# Predictions of a model fitted to DFT

We ran ML-r2SCAN+rVV10 on the (170) surface of LiSrAsSi (Cmcm) and found that its work function is 3.1 eV.
When C6H12N2O5S (P-1) is calculated with ML-r2SCAN+rVV10, the bulk modulus B is 18 GPa.
We ran ML-r2SCAN+rVV10 on YSc$_{3}$C$_{3}$ (yttrium scandium carbide) (P222$_{1}$) and found that its E$_{form}$ is -0.6 eV atom⁻¹.
When Dy$_{2}$ReB$_{6}$ (dysprosium rhenium boride) (Pbam) is calculated with ML-r2SCAN+rVV10, the bulk modulus B is 217 GPa.
When Sn at infinite dilution in molybdenum is calculated with ML-r²SCAN, the solution energy relative to the elemental solute is 0.6 eV.
We ran ML-r2SCAN+rVV10 on TaGa$_{2}$Sb$_{4}$W (Cm) and found that its predicted band gap E$_{g}$ is 0.0 eV.
When LuCuAlO4 (R3m) is calculated with ML-r2SCANh, the ε$_{∞}$ is 4.2.
When the (100) face of Ho$_{3}$RhC$_{3}$ (holmium rhodium carbide) (Pnma) is calculated with ML-r²SCAN, the γ$_{surf}$ is 1.4 J m-2.